Estimates for ideal, clean interfaces

surrogate r2SCAN+rVV10 gives monoclinic Ti8Se3(001) with an orthorhombic platinum monogermanide (001) overlayer a work of separation of 2.73 J/m^2.

surrogate r2SCAN+rVV10 predicts that cubic indium antimonide (100) with a cubic ScPd3(110) overlayer (remark: this method failed a lab check: work of separation) has a work of separation of 2.36 J/m^2.

surrogate r2SCAN+rVV10 gives hexagonal chromium antimonide (10-10) with a monoclinic Co2Al9(101) overlayer a work of separation of 1.81 J/m^2.

surrogate r2SCAN+rVV10 predicts that orthorhombic calcium zirconate (001) with a rhombohedral molybdenum diboride (10-14) overlayer (remark: this method failed a lab check: work of separation) has a work of separation of 1.71 J/m^2.

surrogate r2SCAN+rVV10 predicts that Ca(001) on BaO-ended BaZrO3(001) (cubic perovskite structure) (remark: this method failed a lab check: a work of adhesion's change between two substrates) has a work of separation of 0.6 J/m^2.

surrogate r2SCAN+rVV10 predicts that Pnma Ba3GeO(010) on I-4 Cu2ZnSnS4(001) has a work of separation of 1.66 J/m^2.

surrogate r2SCAN+rVV10 predicts that cubic gallium phosphide (110) with an orthorhombic Ta5B6(010) overlayer (remark: this method failed a lab check: work of separation) has a work of separation of 2.48 J/m^2.

surrogate r2SCAN+rVV10 predicts that a film of palladium(111) on lithium oxide (110) (antifluorite type) (remark: this method failed a lab check: a work of adhesion's change between two substrates) has a work of separation of 1.39 J/m^2.

surrogate r2SCAN+rVV10 gives Fm-3m Co(100) on Fd-3m YNi2(111) a work of separation of 3.37 J/m^2.

surrogate r2SCAN+rVV10 predicts that rhombohedral magnesium titanate (01-12) with a cubic TiRe(110) overlayer (remark: this method failed a lab check: work of separation) has a work of separation of 2.16 J/m^2.

surrogate r2SCAN+rVV10 predicts that Fm-3m Ir(111) on I4/mmm Bi2O2Se(112) (remark: this method failed a lab check: work of separation) has a work of separation of 1.57 J/m^2.

surrogate r2SCAN+rVV10 predicts that trigonal CaZn2As2(10-11) with a cubic vanadium nitride (100) overlayer (remark: this method failed a lab check: work of separation) has a work of separation of 0.72 J/m^2.

surrogate r2SCAN+rVV10 predicts that trigonal zirconium diselenide (0001) with a tetragonal manganese(II) fluoride (101) overlayer has a work of separation of 0.26 J/m^2.

surrogate r2SCAN+rVV10 predicts that cubic ScAuSn(110) with a cubic YbIn(110) overlayer (remark: this method failed a lab check: work of separation) has a work of separation of 2.29 J/m^2.

surrogate r2SCAN+rVV10 predicts that silicon carbide (110) [F-43m] with an orthorhombic BeO2H2(001) overlayer has a work of separation of 2.86 J/m^2.

surrogate r2SCAN+rVV10 gives tetragonal Ga2AsP(100) [zincblende (110)] with a hexagonal Nb2AlC(0001) overlayer (remark: this method failed a lab check: work of separation) a work of separation of 3.23 J/m^2.

surrogate r2SCAN+rVV10 gives a film of ruthenium aluminide (110) on lead tungstate (101) (scheelite type) (remark: this method failed a lab check: a work of adhesion's change between two substrates) a work of separation of 0.75 J/m^2.

surrogate r2SCAN+rVV10 gives cubic ScPd3(110) with a hexagonal molybdenum mononitride (11-20) overlayer a work of separation of 3.22 J/m^2.

surrogate r2SCAN+rVV10 gives cubic carbon(110) with a monoclinic barium bismuthate (010) overlayer a work of separation of 2.22 J/m^2.

surrogate r2SCAN+rVV10 gives Ni(111) on GeO2(110) (rutile structure) (remark: this method failed a lab check: a work of adhesion's change between two substrates) a work of separation of 1.49 J/m^2.

surrogate r2SCAN+rVV10 predicts that cubic gold(110) with an orthorhombic titanium monoboride (210) overlayer has a work of separation of 3.16 J/m^2.

surrogate r2SCAN+rVV10 predicts that trigonal Ge2As2Te5(0001) with a cubic Mo3Ge(100) overlayer (remark: this method failed a lab check: work of separation) has a work of separation of 2.4 J/m^2.

surrogate r2SCAN+rVV10 gives rhombohedral AgScO2(0001) with an orthorhombic Pd3B(001) overlayer (remark: this method failed a lab check: work of separation) a work of separation of 1.99 J/m^2.

surrogate r2SCAN+rVV10 gives Pnma NiGe(001) on R3m KBrO3(11-20) (remark: this method failed a lab check: work of separation) a work of separation of 1.27 J/m^2.